Surrogate-model predictions

Calculations on the hexagonal Zr3Al3C5 (0001)/cubic BAs (111)B interface with ML-predicted r²SCAN+rVV10 (remark: this method failed a lab check: work of separation) yield a work of separation W_sep of 2.83 J/m^2. Calculations on the cubic Si (100)/cubic NbRuSb (100) interface with ML-predicted r²SCAN+rVV10 yield a work of separation W_sep of 2.48 J/m^2.